Calculated results with some random noise added

When the Ta-on-Zr substitution as a nearest neighbour of Ca occupying one Zr site in monoclinic ZrO2 in P21/c is calculated with approximate HSE06 (remark: the host may rearrange around Ca_Zr–Ta_Zr(+1); the host may rearrange around Ca_Zr(0)), the binding energy (positive if they attract) (Ca_Zr(0) + Ta_Zr(+1) → Ca_Zr–Ta_Zr(+1)) is 0.4 eV.
When Pt on interstitial sites [+2] in bixbyite In2O3 is calculated with approximate r2SCAN (remark: r2SCAN's barrier changed by +0.32 eV from the smaller supercell to the larger, so it may not be converged in the cell's size), the migration barrier (in all three dimensions) is 1.52 eV.
When the 1NN complex of Al on the Si sublattice with B on the C sublattice in 4H-SiC is calculated with approximate HSE06, the thermodynamic charge transition level (0/-1) from the valence band is 1.08 eV.
We ran approximate HSE06 on Sr occupying one La site directly beside the Zr_La substitutional defect in hexagonal La2O3 and found that its binding energy (attraction positive) for Sr_La(-1) + Zr_La(-1) → Sr_La–Zr_La(-2) is 0 eV.
We ran approximate HSE06 on a Be_Ga substitution next to substitutional N on the O sublattice in β-Ga2O3 (remark: Be_Ga–N_O(+6) has rearranged away from the named sites; the host may rearrange around Be_Ga–N_O(+6); Be_Ga–N_O(+6) may not be converged; Be_Ga–N_O(+4) has rearranged away from the named sites; Be_Ga–N_O(+4) may not be converged; the host may rearrange around Be_Ga–N_O(+4)) and found that its +6/+4 thermodynamic level (from VBM) is 0.9 eV.
We ran approximate HSE06 on a single O interstitial directly beside Mg substituting for Zn in crystalline InGaZnO4, with Ga and Zn ordered in rows and found that its transition level above valence band (+2/+1) is 0.53 eV.
We ran approximate HSE06 on the P_Si-V_Si complex in β-Si3N4 in P63/m (remark: the host may rearrange around P_Si–v_Si(-1); the host may rearrange around P_Si–v_Si(-2); P_Si–v_Si can rearrange into a lower defect) and found that its ε(-1/-2) − E_V is 3.29 eV.
When O at a site normally held by P paired with a vacancy left by a missing P atom at nearest-neighbour distance in zinc-blende GaP is calculated with approximate HSE06 (remark: O_P–v_P(-1) can rearrange into a lower defect; the host may rearrange around O_P–v_P(-1); O_P–v_P(-2) can rearrange into a lower defect; O_P–v_P can rearrange into a lower defect), the transition level above valence band (-1/-2) is 1.69 eV.
We ran approximate HSE06 on Hf on Ge's site next to a vacancy of O in quartz-type GeO2 and found that its binding energy (positive if they attract) (Hf_Ge(0) + v_O(+2) → Hf_Ge–v_O(+2)) is 1.55 eV.
We ran approximate HSE06 on aluminum at a silicon site paired with carbon on the nitrogen site in Si2N2O in Cmc21 (remark: the host may rearrange around Al_Si–C_N(+2)) and found that its +2/0 charge-state transition energy above the VBM is 0.68 eV.
We ran approximate HSE06 on a vacancy on the N site beside C in place of one B atom in h-BN (remark: C_B–v_N can rearrange into a lower defect) and found that its pair binding energy at total charge -2 is 4.21 eV.
When diffusing B interstitials [-1] in GaAs (zinc-blende) is calculated with approximate HSE06, the energy barrier for diffusion (excluding formation) (in all three dimensions) is 0.76 eV.
We ran approximate HSE06 on interstitial H beside a missing Al atom in θ-Al2O3 and found that its -1/-2 level, VBM-referenced is 2.42 eV.
When a complex of substitutional N on the O site and Ga occupying one Mg site at nearest-neighbour separation in rock-salt MgO is calculated with approximate HSE06, the binding energy associated with Ga_Mg(+1) + N_O(-1) → Ga_Mg–N_O(0) is 1.29 eV.
We ran approximate HSE06 on the first-neighbour pair formed by the H interstitial and N substituting for O in cuprite Cu2O and found that its binding energy (positive if they attract) (N_O(-1) + H_i(+1) → N_O–H_i(0)) is 1.49 eV.
We ran approximate HSE06 on the Ga monovacancy and the N vacancy side by side in wurtzite GaN in P63mc and found that its binding energy when E_F lies at the conduction band's bottom is 2.93 eV.
When In in interstitial configuration in the +1 charge state in diamond is calculated with approximate r2SCAN (remark: In r2SCAN a form with the displaced host atom further from the guest, or the host further rearranged, lies up to 0.6 eV below the lowest compact form; At the highest saddle the closed shell isn't the lowest electronic state; If the spin changes on the way, to 2 unpaired electrons, the barrier in r2SCAN could be as low as 4.68 eV; If the spin changes on the way, to 2 unpaired electrons, the barrier in HSE06 could be as low as 4.81 eV), the kinetic barrier to long-range diffusion (in all three dimensions) is 5.08 eV.
We ran approximate HSE06 on one C atom in place of a host O atom and one H atom in an interstitial position side by side in polar orthorhombic HfO2 in Pca21 and found that its energy gain upon C_O(0) + H_i(+1) → C_O–H_i(+1) is 1.47 eV.
We ran approximate HSE06 on the Al-on-Si substitution and Bi substituting for Si side by side in silicon and found that its fixed-charge binding energy (q = 0) is 0.52 eV.
We ran approximate HSE06 on the 1NN complex of a vacancy left by a missing In atom with substitutional N on the P site in zinc-blende InP (remark: N_P–v_In(+1) can rearrange into a lower defect; the host may rearrange around N_P–v_In(+1); N_P–v_In can rearrange into a lower defect) and found that its transition level above valence band (+1/-2) is 0.31 eV.
We ran approximate HSE06 on Zr replacing a Sc atom beside N on the O site in cubic Sc2O3 in Ia-3 and found that its E_B (neutral) is 4.06 eV.
When a nearest-neighbor pair of substitutional W on the Mo sublattice and O on the S site in 2H-MoS2 is calculated with approximate HSE06, the neutral-state association energy is 0.12 eV.
We ran approximate HSE06 on interstitial F beside a F_i interstitial in diamond-cubic Ge and found that its binding energy (Fermi level at mid-gap) is 0.19 eV.
We ran approximate r2SCAN on Mn in interstitial configuration, q = +3 in HfSiO4 (zircon-type, unpaired electrons: 4) and found that its kinetic barrier to long-range diffusion (along [0 0 1]) is 0.77 eV.